# Machine-learning estimates for materials that may not exist (not first-principles results)

We ran ML-r2SCAN+rVV10 with HSE06 band edges on the Hg$_2$GeSe$_4$ (001)/Al$_5$C$_3$N (0001) interface and found that its hole barrier from Hg$_2$GeSe$_4$ into Al$_5$C$_3$N is -0.49 eV.
When R-3c Ga2O3(0001) on I-42d CuInSe2(110) is calculated with ML-r2SCAN+rVV10 with HSE06 band edges, the hole barrier from Ga$_2$O$_3$ into CuInSe$_2$ is -2.69 eV.